Estimates for ideal, clean interfaces

{"compound": "cubic LuRh₂(100) on a hexagonal NiAs(101̄0) substrate", "method": "surrogate r²SCAN+rVV10", "work of interfacial separation [J/m^2]": 3.58}
{"compound": "Pnma PdSi(111) on P63/mmc Ti2GaN(0001)", "method": "surrogate r²SCAN+rVV10", "work of interfacial separation [J/m^2]": 4.63}